Compound & Method & Remark & Electron barrier from the first layer into the second [eV] \\
\hline
In$_{0.5}$Al$_{0.4375}$Ga$_{0.0625}$As$_{0.875}$Sb$_{0.125}$–GaP$_{1-x}$Sb$_x$ (x = 0.9375) heterointerface, pseudomorphic on In$_{0.625}$Ga$_{0.375}$As$_{0.5625}$Sb$_{0.4375}$(001) & ML-HSE06 + spin-orbit coupling & this method failed a lab check & 0.32 \\
magnesium sulfide–Si$_{1-x}$Ge$_x$ (x = 0.96875) heterointerface, pseudomorphic on InP(110) & ML-HSE06 + spin-orbit coupling & this method failed a lab check & -0.91 \\
Ga$_x$Al$_{1-x}$P (x = 0.625)–In$_{0.75}$Al$_{0.125}$Ga$_{0.125}$As heterointerface, pseudomorphic on InP(001) & ML-HSE06 + spin-orbit coupling & this method failed a lab check & -0.36 \\
Zn$_{0.75}$Mg$_{0.25}$S$_{0.125}$Se$_{0.875}$–In$_x$Ga$_{1-x}$As (x = 0.3125) heterointerface, pseudomorphic on InP(001) & ML-HSE06 + spin-orbit coupling & this method failed a lab check & -0.64 \\
GaAs$_{1-x}$Sb$_x$ (x = 0.25)–Al$_{0.625}$Ga$_{0.375}$As$_{0.5625}$Sb$_{0.4375}$ heterointerface, pseudomorphic on In$_{0.125}$Ga$_{0.875}$As(001) & ML-HSE06 + spin-orbit coupling & this method failed a lab check & 0.33 \\
In0.75Al0.25As0.875Sb0.125/In0.5Al0.5As0.375P0.625 on GaSb(001) & ML-HSE06 + spin-orbit coupling & this method failed a lab check & 0.53 \\
MgS/AlAs0.5P0.5 on GaAs(110) & ML-HSE06 + spin-orbit coupling & this method failed a lab check & -0.37 \\
InP/Zn0.5Cd0.5Se on InP(001) & ML-HSE06 + spin-orbit coupling & this method failed a lab check & -0.03 \\
In$_{0.5}$Ga$_{0.5}$As$_{0.4375}$P$_{0.5625}$–In$_{0.125}$Al$_{0.875}$As$_{0.9375}$Sb$_{0.0625}$ heterointerface, pseudomorphic on InP(001) & ML-HSE06 + spin-orbit coupling & this method failed a lab check & 0.46 \\
Al$_x$Ga$_{1-x}$As (x = 0.25)–In$_{0.375}$Al$_{0.5}$Ga$_{0.125}$P heterointerface, pseudomorphic on GaAs(001) & ML-HSE06 + spin-orbit coupling & this method failed a lab check & -0.10 \\
Al0.6875Ga0.3125Sb/In0.875Al0.125Sb on In0.75Ga0.25Sb(110) & ML-HSE06 + spin-orbit coupling & this method failed a lab check & -0.29 \\
zinc selenide–In$_{0.1875}$Al$_{0.75}$Ga$_{0.0625}$P heterointerface, pseudomorphic on GaAs(110) & ML-HSE06 + spin-orbit coupling & this method failed a lab check & 0.03 \\
In$_{0.1875}$Al$_{0.75}$Ga$_{0.0625}$As$_{0.9375}$P$_{0.0625}$–gallium arsenide heterointerface, pseudomorphic on GaAs(001) & ML-HSE06 + spin-orbit coupling & this method failed a lab check & -0.17 \\
aluminum phosphide–In$_x$Ga$_{1-x}$As (x = 0.5) heterointerface, pseudomorphic on GaAs(110) & ML-HSE06 + spin-orbit coupling & this method failed a lab check & -0.11 \\
GaAs0.3125Sb0.6875/InP on InAs(001) & ML-HSE06 + spin-orbit coupling & this method failed a lab check & -0.09 \\
In$_{0.5}$Ga$_{0.5}$As$_{0.0625}$Sb$_{0.9375}$–AlAs$_{1-x}$Sb$_x$ (x = 0.8125) heterointerface, pseudomorphic on GaSb(110) & ML-HSE06 + spin-orbit coupling & this method failed a lab check & 0.54 \\
cadmium telluride–AlAs$_{1-x}$Sb$_x$ (x = 0.4375) heterointerface, pseudomorphic on InP(110) & ML-HSE06 + spin-orbit coupling & this method failed a lab check & 0.48 \\
GaAs$_{1-x}$Sb$_x$ (x = 0.875)–aluminum antimonide heterointerface, pseudomorphic on Al$_{0.375}$Ga$_{0.625}$Sb(001) & ML-HSE06 + spin-orbit coupling & this method failed a lab check & 0.66 \\
In0.3125Ga0.6875N/GaN on Al0.5Ga0.5N(10−10) & ML-HSE06 + spin-orbit coupling & this method failed a lab check & 0.81 \\
In$_x$Al$_{1-x}$P (x = 0.25)–Al$_{0.625}$Ga$_{0.375}$As$_{0.5625}$P$_{0.4375}$ heterointerface, pseudomorphic on GaP$_{0.875}$Sb$_{0.125}$(001) & ML-HSE06 + spin-orbit coupling & this method failed a lab check & 0.19 \\
AlAs$_{1-x}$P$_x$ (x = 0.75)–GaAs$_{1-x}$P$_x$ (x = 0.125) heterointerface, pseudomorphic on GaAs(110) & ML-HSE06 + spin-orbit coupling & this method failed a lab check & 0.18 \\
In$_x$Al$_{1-x}$P (x = 0.375)–AlAs$_{1-x}$P$_x$ (x = 0.75) heterointerface, pseudomorphic on GaAs(001) & ML-HSE06 + spin-orbit coupling & this method failed a lab check & -0.25 \\
gallium arsenide–Al$_{0.125}$Ga$_{0.875}$As$_{0.8125}$Sb$_{0.1875}$ heterointerface, pseudomorphic on In$_{0.25}$Ga$_{0.75}$P(001) & ML-HSE06 + spin-orbit coupling & this method failed a lab check & 0.07 \\
zinc selenide–In$_{0.1875}$Al$_{0.8125}$As$_{0.6875}$Sb$_{0.3125}$ heterointerface, pseudomorphic on InP(001) & ML-HSE06 + spin-orbit coupling & this method failed a lab check & 0.50 \\